Estimates, from a fitted model

Table. ML-estimated highest optical phonon frequency [cm^-1].
RbTaOF₄ (No. 14) = 945
LiMg2Ag = 315
KCuP3O9 = 1305
CdHBr = 1373
CsRb₃Se₂O₈ = 904
Ti₀.₀₅Gd₀.₉₅H₁.₉₆N₀.₀₂ = 1208
SiTc2IrO11 = 1091
FeCl3O9 = 1169
RbV(GeO₃)₃ = 1013
Si0.87Al0.13O1.972H0.016 = 1244
Sm2Co3Pb9 = 183
Mg2As1.53P0.47O7 = 1120
NaMgNbO4 = 813
MnO1.61S0.4H0.02 = 1046
MnI14 = 219
Al₂FeSi₂O₈ = 1108